Surrogate-model predictions

formula; method; remark; work of separation (WoS) [J/m2]
cubic YPd₃(100) grown on cubic SrTl(111); ML-estimated r2SCAN+rVV10; -; 2.52
orthorhombic SrSn(001) grown on face-centered cubic Pt(111); ML-estimated r2SCAN+rVV10; -; 2.7
rhombohedral Bi(0001) grown on hexagonal Al₅C₃N(0001); ML-estimated r2SCAN+rVV10; this method failed a lab check: work of separation; 0.44
cubic Hg₃S₂Cl₂(100) grown on tetragonal Ba₃In₂O₆(001); ML-estimated r2SCAN+rVV10; -; 0.79
face-centered cubic Pt(111) grown on cubic LaPd₃(100); ML-estimated r2SCAN+rVV10; -; 3.79
cubic LaNi₂(111) grown on rhombohedral Bi(011̄5); ML-estimated r2SCAN+rVV10; -; 1.68
Pm-3m NdCd(110) on I41/a BaWO4(001); ML-estimated r2SCAN+rVV10; this method failed a lab check: work of separation; 0.97
β-Zr₂N₂S(0001) grown on trigonal CaZn₂As₂(0001); ML-estimated r2SCAN+rVV10; -; 0.75